B14H12N2O4Pb (space group P-1) / ML-r2SCAN+rVV10 shifted to the HSE06 gap / estimated onset above band gap 0.11 eV
GaFeCu4AlSi (space group P4/mmm) / ML-r2SCAN / Young's modulus 137 GPa
GaInCaB₂O₇ (space group Cmm2, orthorhombic) / ML-r2SCAN / largest harvesting figure 4.8 GPa
Mg3Sc7Zn4In6Pt2 (space group Cm) / ML-r2SCAN / daylight through a 10 nm film 24 %
ZnCa₅ (space group P6₃/mmc, hexagonal) / ML-r2SCAN / resistivity times mean free path 24 ×10⁻¹⁶ Ω m²
MnSeO₄ (manganese selenate) (space group Cmcm, orthorhombic) / ML-r2SCAN+U shifted to the HSE06 gap / birefringence at 589 nm 0.04
NbY₃O₇ (space group Pnma, orthorhombic) / ML-r2SCAN / elastic constant (C33) 267 GPa
SnPd₆SbTe (space group I4mm, tetragonal) / ML-r2SCAN / least unscreened plasma energy over polarisations 2.1 eV
MnCd₃S₄ (space group P2₁/c, monoclinic) / ML-r2SCAN+U / lead of parallel spins over the best other order -13 meV per magnetic atom
InLu₃C (space group P6₃/mmc, hexagonal) / ML-r2SCAN / estimated band gap with spin-orbit coupling 0.0 eV
BiCeCd₂S₄ (space group P2₁/c, monoclinic) / ML-r2SCAN+rVV10 shifted to the HSE06 gap / direct absorption at 589 nm 0 per μm
NiCoSnF₆ (space group C2/c, monoclinic) / ML-r2SCAN+U / zero point energy 45 meV/atom